Q: What does ML-r2SCAN+rVV10 with HSE06 band edges give for the ZrSi(111)/cubic LaAlO3(110) interface, fit 2 (remark: this method failed a lab check)?
A: The hole barrier is 4.09 eV.

Task: estimate the ML-r2SCAN result for Rh9AlV2 [P-3m1].
Answer: lead of parallel spins over the best other order 2 meV per magnetic atom

Q: What does ML-r2SCAN give for Ba5Zn2Sn5 [C2/m]?
A: The daylight through a 10 nm film is 36.2 %.

Q: What does ML-r2SCAN give for CoIn2Al [Cmcm]?
A: The sunlight absorbed by an opaque piece is 41.5 %.

Q: What does ML-r2SCAN+U give for Li4CuNb5O10 [P-6m2]?
A: The largest atomic moment is 0.58 μB.

Task: estimate the ML-r2SCAN+SOC result for Cs2KScF6 [Fm-3m].
Answer: valence spin splitting coefficient α 0.0000 eV Å

Q: What does ML-r2SCAN+rVV10 give for SrAgBi2 [P4/nmm]?
A: The colour CIELAB (L*) is 68.1.

Q: What does ML-r2SCAN+rVV10 shifted to the HSE06 gap give for C10H22PGa [P-1]?
A: The onset of direct absorption at 1 per μm is 5.49 eV.

Task: estimate the ML-r2SCAN+rVV10 shifted to the HSE06 gap result for InSBr7 [Pc].
Answer: refractive index at long wavelengths 2.13

Task: estimate the ML-r2SCAN result for CaMnMo5As4P6 [P-1].
Answer: colour CIELAB (L*) 73.6

Q: What does ML-r2SCAN give for NaTh2AgP2O2 [P4/nmm]?
A: The gap slope with pressure is -18 meV/GPa.

Task: estimate the ML-r2SCAN result for CsLaNb2O7 [Pmc21].
Answer: isochoric specific heat at 298 K 0.383 J/(g K)

Task: estimate the ML-r2SCAN result for PaU2O8 [Pmma].
Answer: Curie Weiss temperature 10 K

Task: estimate the ML-r2SCAN+rVV10 result for RbHfH2Br8 [P-1].
Answer: density 4.04 g/cm³

Task: estimate the ML-r2SCAN result for V3CBi [Cmcm].
Answer: size of the spin polarisation at Fermi level 0.1 %

Task: estimate the ML-r2SCAN+rVV10 result for RbK4CuAs2 [P63/mmc].
Answer: hole mass (along c) 5.7 m_e